Surrogate-model predictions

Crystal	Method	Remark	Work of separation (WoS) [J m⁻²]
tetragonal TiAlN2(001) [rock salt (100)]/orthorhombic Nd2S3(101) interface	ML-predicted r2SCAN+rVV10	this method failed a lab check: work of separation	0.99
monoclinic NbSb2(10-1)/hexagonal LaZn5(11-21) interface	ML-predicted r2SCAN+rVV10	-	1.64
cubic Laves phase YRh2(110)/rhombohedral Bi(01-12) interface	ML-predicted r2SCAN+rVV10	-	2.45
bct In(110)/cubic LaPt2(111) interface	ML-predicted r2SCAN+rVV10	-	2.28
D0a Cu3Al(100)/antifluorite Be2C(111) interface	ML-predicted r2SCAN+rVV10	this method failed a lab check: work of separation	1.33
tetragonal SnO2(110)/cubic Mg2Sn(110) interface	ML-predicted r2SCAN+rVV10	-	2.05
rhombohedral PdCoO2(0001)/cubic TmAu(100) interface	ML-predicted r2SCAN+rVV10	-	5.58
orthorhombic Zr2Se(010)/rhombohedral InSe(0001) interface	ML-predicted r2SCAN+rVV10	this method failed a lab check: work of separation	1.65